Learned estimates of DFT results for possibly hypothetical materials.

[ML-DFT-r2SCAN] YIr/InP(110): interfacial energy γ = -0.5 J m-2
[ML-DFT-r2SCAN] N in Ru at 750 K: ΔG_seg (bulk → GB) = -1.1 eV
[ML-PBEsol+U] ZrF2 (space group P-1) (remark: without LO-TO splitting): highest optical phonon frequency at Γ = 463 cm-1
[ML-DFT-r2SCAN] La₅Si₁₀Ag₃Pt₂ (space group P4mm): Drude plasma energy ħΩ_p = 3.0 eV